Output of a DFT surrogate for possibly hypothetical materials:

According to ML-DD-RSH-CAM, the point defect H_S in TiS3 in P21/m (remark: further charges may be stable) has a transition level ε(0/-1) measured from the VBM of 0.77 eV.

At the ML-r2SCAN level, La3Al in Pm-3m shows a predicted band-gap energy of 0.00 eV.

According to ML-r2SCAN+rVV10, HfCd8Sn3Ge4P16 in I-4 has an E_f of -0.20 eV/atom.

According to ML-r2SCAN+rVV10, a dilute Mn solute in Bi-II has a solution energy E_sol (elemental solute reference) of 0.73 eV.

According to ML-r2SCAN, the (001) Nb3Mn surface in Immm has an electron work function of 4.30 eV.

At the ML model of the study of adsorption in HSE06+D4 (starting from r2SCAN's structures) level, the (311) YCu2 surface in Fd-3m shows a HSE06-D4 adsorption energy of CO of -2.33 eV.

At the ML-r2SCAN level, the (010) MnSc2UHfN5 surface in Cm shows an electron work function of 2.58 eV.

At the ML-r2SCAN level, an amorphous SiO2–HfO2 dielectric stack incorporating a layer of Ba–Na–O with cation fractions of 75% Ba and 25% Na (remark: a learned potential made the glass; this method failed a lab check; the HfO2 is largely crystalline) shows a Vth change of -1.452 V.

According to ML-r2SCAN, the (31-2) Li2BeFe2AsRh3 surface in C2/m has a surface energy of 1.44 J/m2.

According to ML-r2SCAN with HSE06 band edges, the point defect Ge_P in MoFe2P12 in Pbcn (defect formation energy minimized over growth conditions) (remark: further charges may be stable) has an E_form (E_F at midgap) of 0.82 eV.

According to ML-r2SCAN, quasi-harmonic to first order, ThNi6Hg3 in R-3m has a r2SCAN-calculated average linear thermal expansivity at T = 300 K of 15.1 ×10⁻⁶ K⁻¹.

At the ML-r2SCAN level, Mg6Zn2NiO9 in P-3m1 shows a m_h* of 3.7 m₀.